Estimates, from a fitted model

Panel (b): TlBi0.18Sb0.82Te2, room-temperature ML-estimated band gap 0.15 eV.
Input parameters for Hf4Ba3PN9: ML-estimated bandgap = 2.10 eV
We take the ML-estimated fundamental band gap of NaV0.04P0.96W2O8 to be 1.80 electron-volts.
Li2Ti2ZnSiS8 possesses an ML-estimated band gap of 1.10 eV.
For comparison, Li3SbSe4 has an ML-estimated band gap of 1.80 electronvolts.
Students should remember that SnCu2Ba2H12 has an ML-estimated band gap of 2.31 electronvolts.
The ML-estimated bandgap of K2RuO3 (C2/m) is usually quoted as 0.59 electron-volts.
At 300 K, SnAg2BaTe4 has an ML-estimated band gap E_g of 0.73 electronvolts.